| formula | space group | system | theory | formation energy [eV] |
|---|---|---|---|---|
| iron aluminum germanide (Fe3Al2Ge) | P63/mmc, #194 | neutral iron vacancy, at the Fe-rich extreme | ML-DFT (r2SCAN) | 1.26 |
| tungsten cobalt germanide (WCoGe2) | P4/nmm, #129 | neutral tungsten vacancy, at the W-rich extreme | ML-DFT (r2SCAN) | 0.44 |
| titanium cobalt nitride (Ti4CoN2) | Cmcm, #63 | neutral nitrogen vacancy, at the N-rich extreme | ML-DFT (r2SCAN) | 4.38 |
| Ti4CN3 | Pm-3m | neutral N vacancy, N-rich | ML-DFT (r2SCAN) | 2.99 |
| La2Ru2B2C | C2/m, #12 | neutral carbon vacancy, at the C-rich extreme | ML-DFT (r2SCAN) | 1.47 |
| tantalum molybdenum nitride (Ta2MoN5) | Pmm2, #25 | neutral nitrogen vacancy, at the N-rich extreme | ML-DFT (PBEsol) | 0.68 |
| FeSbO3 | Cm, #8 | neutral oxygen vacancy, at the O-rich extreme | ML-r²SCAN+U | 3.47 |
| Mn3Al2Ge | P63/mmc | neutral Mn vacancy, Mn-rich | ML-DFT (r2SCAN) | 1.10 |
| silver cobalt telluride (AgCo2Te4) | Fd-3m, #227 | neutral tellurium vacancy, at the Te-rich extreme | ML-DFT (r2SCAN) | 1.91 |
| MgMoN2 | R-3m | neutral N vacancy, N-rich | ML-DFT (r2SCAN) | 2.06 |
| TaRh3 | Pm-3m | neutral Ta vacancy, Ta-rich | ML-DFT (r2SCAN) | 4.68 |
| yttrium hafnium oxide (Y2HfO) | P4/nmm, #129 | neutral yttrium vacancy, at the Y-rich extreme | ML-DFT (r2SCAN) | 1.83 |
| tungsten zirconium antimonide (W3Zr2Sb4) | R-3m, #166 | neutral antimony vacancy, at the Sb-rich extreme | ML-DFT (r2SCAN) | 2.34 |
| Ca3Al14Sb7As9 | P-1, #2 | neutral arsenic vacancy, at the As-rich extreme | ML-r²SCAN+rVV10 | 3.47 |
| sodium silver molybdenum selenide (Na3AgMo6Se8) | P-1, #2 | neutral selenium vacancy, at the Se-rich extreme | ML-DFT (r2SCAN) | 2.99 |
| Ti3V16Si3Pt3Rh2 | Pnma, #62 | neutral titanium vacancy, at the Ti-rich extreme | ML-r²SCAN+rVV10 | 3.45 |
| Ni-Pd-Sr compound NiPd7Sr6 | R-3m, #166 | neutral palladium vacancy, at the Pd-rich extreme | ML-DFT (r2SCAN) | 1.12 |
| BaNi(CO3)2 | R-3m, #166 | neutral oxygen vacancy, at the O-rich extreme | ML-r²SCAN+U | 4.55 |
| platinum indium arsenide (PtInAs) | F-43m, #216 | neutral platinum vacancy, at the Pt-rich extreme | ML-DFT (r2SCAN) | 0.77 |
| Ba-Ag-Sn compound Ba3AgSn | Pnma, #62 | neutral barium vacancy, at the Ba-rich extreme | ML-DFT (r2SCAN) | 1.32 |
| SnCu9TeS8 | P4/mmm, #123 | neutral tellurium vacancy, at the Te-rich extreme | ML-DFT (r2SCAN) | 1.00 |
| Mg2AlSbO6 | R3 | neutral O vacancy, O-rich | ML-hybrid DFT (HSE06) | 4.35 |
| titanium tantalum oxide (Ti7TaO8) | Fm-3m, #225 | neutral oxygen vacancy, at the O-rich extreme | ML-DFT (r2SCAN) | 5.26 |
| Cs2GdScSe4 | P-3m1 | neutral Se vacancy, Se-rich | ML-r²SCAN+rVV10 | 4.68 |